Pt2Tl2O7 pyrochlore / ML-r2SCAN, quasi-harmonic to first order / average linear CTE at room temperature (r2SCAN) 7 10⁻⁶/K
amorphous B33H33Co34 at 2.346 g/cm³ / ML-r2SCAN+rVV10 (remark: a learned potential made the glass) / E 227 GPa
Pmc21 ScAlN2(010) [wurtzite (10-10)] on I4/mcm Ba3TiS5(001) / ML-r2SCAN+rVV10 with HSE06 band edges / valence band discontinuity ΔE_v (positive if higher in ScAlN2) -0.5 eV
orthorhombic Ba3P4 (110) deposited on tetragonal tin monoxide (001) / ML-r2SCAN+rVV10 (remark: this method failed a lab check) / ideal work of separation (W_sep) 0.3 J/m²